Approximate values from a learned model for materials that may not exist (not calculations)

According to ML-DFT (r2SCAN), CuCo2Rh6Se12 (space group Pma2) has a predicted bandgap of 0.00 eV.